# Predictions of a model fitted to DFT for real and hypothetical materials (not first-principles results)

amorphous Si77Y19Mg4 oxynitride with 11% N
functional: ML-r2SCAN+rVV10
remark: a learned potential made the glass
Young's modulus E: 90 GPa

non-crystalline 75.9HfO$_{2}$–10.9Ta$_{2}$O$_{5}$–9.2ZrO$_{2}$–4Al$_{2}$O$_{3}$ (mol%)
functional: ML-r2SCAN
remark: a learned potential made the glass
DC dielectric constant: 18.9

cubic GaAs(110)/rhombohedral ZnSnF$_{6}$(01-12) stack
functional: ML-r2SCAN+rVV10
remark: this method failed a lab check
separation work: 0.39 J m⁻²

amorphous Si25Ga15Se60
functional: an ML model of a learned potential
density ρ: 3.62 g/cm^3

Y$_{2}$HfSc$_{2}$As$_{5}$ in F-43m, cubic
functional: ML-r2SCAN
bulk modulus B$_{0}$: 91 GPa

amorphous SiO$_{2}$/HfO$_{2}$ interface with 3.6×10¹⁴ neodymium atoms per cm² added as an oxide layer
functional: ML-r2SCAN
remark: a learned potential made the glass; this method failed a lab check; the HfO2 is largely crystalline
threshold voltage shift ΔV$_{th}$: -0.574 V

Lu$_{4}$GeO$_{8}$ in Pnma, orthorhombic, at 300 K
functional: ML-r2SCAN
monoisotopic lattice thermal conductivity: 4.3 W/m·K

ScAsO$_{4}$ in I4$_{1}$/amd, tetragonal, Cl-on-O substitution (Cl$_\text{O}$), in the growth that favours it most
functional: ML-r2SCAN with HSE06 band edges
remark: further charges may be stable
energy of defect formation with the Fermi level at the gap centre: 2.68 eV